Crystal, Symmetry, Theory, Birefringence at 589 nm
Sr₄CuRe₂O₁₂, C2/m, ML-r²SCAN shifted to the HSE06 gap, 0.075
C₁₀H₁₂Cu₂As₁₀O₂, P2₁/c, ML-r²SCAN+rVV10 shifted to the HSE06 gap, 0.40
ZnScInTe₃, Cmcm, ML-r²SCAN+rVV10 shifted to the HSE06 gap, 0.33
B₄H₆N₁₀, P2₁/c, ML-r²SCAN+rVV10 shifted to the HSE06 gap, 0.28
La₄PrBi₃S₁₄, P-1, ML-r²SCAN shifted to the HSE06 gap, 0.26
NiTh₂S₅, C2/c, ML-r²SCAN shifted to the HSE06 gap, 0.193
C₈H₁₆CuIN₄S₂, C2/c, ML-r²SCAN+rVV10 shifted to the HSE06 gap, 0.153
Na2Cu2Si4O11, P2, ML-r²SCAN shifted to the HSE06 gap, 0.081
Li₂PtI₆, R-3, ML-r²SCAN+rVV10 shifted to the HSE06 gap, 0.175
Sr(HCl₂)₂, Fddd, ML-r²SCAN shifted to the HSE06 gap, 0.187
ordered Mg₀.₇₅Cd₀.₂₅S, Pmn2₁, ML-r²SCAN shifted to the HSE06 gap, 0.0123
ordered KI₀.₅Cl₀.₅, I-42d, ML-r²SCAN+rVV10 shifted to the HSE06 gap, 0.0052
Sr₄ZnNbO₈, P2₁, ML-r²SCAN+U shifted to the HSE06 gap, 0.68
FrIn(SeO₄)₂, P4mm, ML-r²SCAN shifted to the HSE06 gap, 0.0194
Lu₂NiCl₃, C2/m, ML-r²SCAN+rVV10 shifted to the HSE06 gap, 0.93
KLiSnBr₆, P312, ML-r²SCAN+rVV10 shifted to the HSE06 gap, 0.0203
C₁₈H₁₆CuNa₂O₁₆, P-1, ML-r²SCAN+rVV10 shifted to the HSE06 gap, 0.32
Rb₆Ge₂S₇, C2/c, ML-r²SCAN shifted to the HSE06 gap, 0.037
RbTlSn₂Br₆, R3, ML-r²SCAN+rVV10 shifted to the HSE06 gap, 0.070
Ba₃NiSeS₃, P31m, ML-r²SCAN+rVV10 shifted to the HSE06 gap, 0.34
C₁₀H₁₂CuN₂O₈S₂, P2₁/c, ML-r²SCAN+rVV10 shifted to the HSE06 gap, 0.223
NaBa(SO₄)F, C2/c, ML-r²SCAN shifted to the HSE06 gap, 0.0116
Sr₃Ge₃Sb₂W₃O₂₃, Cm, ML-r²SCAN shifted to the HSE06 gap, 0.059
TcOF4, P63/m, ML-r²SCAN+rVV10 shifted to the HSE06 gap, 0.111
SrSnSeS₆, P-31c, ML-r²SCAN shifted to the HSE06 gap, 0.40
Cs₂ZrSe₃, Cmcm, ML-r²SCAN+rVV10 shifted to the HSE06 gap, 0.40
NaTl₂PaF₈, Pnma, ML-r²SCAN shifted to the HSE06 gap, 0.0203
Na₃MgF₇, C2/m, ML-r²SCAN shifted to the HSE06 gap, 0.49
FrCsCr2Te4, P-1, ML-r²SCAN+rVV10 shifted to the HSE06 gap, 0.63
Ba₂BeBi₂, Ibam, ML-r²SCAN+rVV10 shifted to the HSE06 gap, 0.56
Si₆H₁₅BrN₂O₄, P2₁, ML-r²SCAN+rVV10 shifted to the HSE06 gap, 0.029
Cs2MnFeBr6, I4/mmm, ML-r²SCAN+U+rVV10 shifted to the HSE06 gap, 0.0214